Machine-learning estimates, not calculations

PdCu3(100) (Pm-3m)/CaMg2As2(0001) (P-3m1) by ML-predicted r²SCAN+rVV10 (remark: this method failed a lab check: work of separation) -> W_sep 1.75 J/m^2
Ga(010) on a baddeleyite-type ZrO2(−111) substrate by ML-predicted r²SCAN+rVV10 (remark: this method failed a lab check: a work of adhesion's change between two substrates) -> W_sep 0.88 J/m^2
Cu2HgGeS4(110) (I-42m)/GaP(110) (F-43m) by ML-predicted r²SCAN+rVV10 -> W_sep 0.92 J/m^2
Fm-3m Ca(111) on I4/mmm TiH2(112) by ML-predicted r²SCAN+rVV10 -> W_sep 1.44 J/m^2
Li(111) (Im-3m)/ScAl3(111) (Pm-3m) by ML-predicted r²SCAN+rVV10 -> W_sep 1.53 J/m^2
Ag2SO4(011) (Fddd)/NaCl(100) (Fm-3m) by ML-predicted r²SCAN+rVV10 -> W_sep 0.55 J/m^2
LuIr2(110) (Fd-3m)/Ca2Ta2O7(110) (Fd-3m) by ML-predicted r²SCAN+rVV10 (remark: this method failed a lab check: work of separation) -> W_sep 1.37 J/m^2
CaCO3(0001) (R-3c)/YOF(0001) (R-3m) by ML-predicted r²SCAN+rVV10 -> W_sep 0.64 J/m^2
Ir3Ge7(100) (Im-3m)/CrO2(100) (P42/mnm) by ML-predicted r²SCAN+rVV10 -> W_sep 1.46 J/m^2
Nb6C5(110) (C2/m)/Cs2Se3(110) (Cmc21) by ML-predicted r²SCAN+rVV10 (remark: this method failed a lab check: work of separation) -> W_sep 2.34 J/m^2
Ag(111) on a Sc-terminated ScB2(0001) substrate by ML-predicted r²SCAN+rVV10 (remark: this method has passed no lab check, and failed one on pairs that react) -> W_sep 2.75 J/m^2
TaAs(001) (I41md)/Nb3Se4(11-20) (P63/m) by ML-predicted r²SCAN+rVV10 -> W_sep 1.73 J/m^2
SnS(100) (Pnma)/BAsO4(100) (I-4) by ML-predicted r²SCAN+rVV10 -> W_sep 0.29 J/m^2
BaZnF4(010) (Cmc21)/CuGaTe2(110) (I-42d) by ML-predicted r²SCAN+rVV10 -> W_sep 0.47 J/m^2
Gd2BiO2(001) (I4/mmm)/MoB2(10-14) (R-3m) by ML-predicted r²SCAN+rVV10 -> W_sep 2.62 J/m^2
YSi(010) (Cmcm)/Ba3SnO(110) (Pm-3m) by ML-predicted r²SCAN+rVV10 -> W_sep 0.68 J/m^2